Approximate values from a learned model for real and hypothetical materials (not calculations).

MgGa2SiP4 in Imm2, (1 1 0) surface plane; ML-r2SCAN+rVV10; ionisation energy 5.60 eV